Estimates, from a fitted model

Columns: ML-estimated mean atomic volume [Å³]; ML-estimated energy of formation [eV/atom]
NaNiUO4F 12.93, -2.69
MgThSe3 24.9, -1.75
MgPo (F-43m) 35.7, -0.77
Ni3Am 14.64, -0.28
UGeAu2 (Fm-3m) 19.56, -0.42